Task: estimate the ML-r2SCAN+U result for the (10-10) surface of CrO3 (P31c).
Answer: ionization potential (IP) 8.83 eV

Q: What does ML-r2SCAN+D4 give for YbMoO4Cl (P-1)?
A: The bulk modulus is 64 GPa.

Task: estimate the ML-r2SCAN+rVV10 result for Sr2NiGa (Amm2).
Answer: shear modulus G 14.0 GPa

Task: estimate the ML-r2SCAN+rVV10 result for TlBi2I2(10-11) (P-3m1).
Answer: electron work function 4.65 eV

Q: What does ML-r2SCAN+rVV10 with HSE06 band edges give for CaH2(011) contacted by Al(110) (remark: this method failed a lab check)?
A: The electron injection barrier is 1.10 eV.

Task: estimate the ML-r2SCAN, quasi-harmonic to first order result for MgEr2O4 (Fd-3m).
Answer: mean linear thermal expansion coefficient at 300 K from r2SCAN 6.7 10⁻⁶/K

Task: estimate the ML-DD-RSH-CAM result for Sb on Cl's site in Ca3SbCl3 (Pm-3m) (remark: further charges may be stable).
Answer: (1+/0) defect level above the top of the valence band 0.78 eV

Q: What does ML-r2SCAN+rVV10 give for PdGa2Se4 (Pnnm)?
A: The formation energy per atom is -0.58 eV per atom.

Task: estimate the ML-r2SCAN+rVV10 with HSE06 band edges result for V_Se in ZnAsSe3 (P21/c) (remark: further charges may be stable).
Answer: (1+/0) defect level above the top of the valence band 0.18 eV

Task: estimate the ML-DFT (r2SCAN) result for the (110) surface of Hf2FePt (Fm-3m).
Answer: electron work function 4.14 eV

Q: What does ML-r2SCAN with HSE06's shift give for amorphous 74.7ZrO2–20HfO2–5.3Ta2O5 (mol%) (remark: a learned potential made the glass; this method failed a lab check)?
A: The estimated optical band gap E_g from the Tauc plot is 4.98 eV.

Q: What does ML-r2SCAN+rVV10 with HSE06 band edges give for P4/nmm BiOI(001) on P4/nmm SnO(001), fit 2?
A: The E_v(film) - E_v(substrate) is -2.42 eV.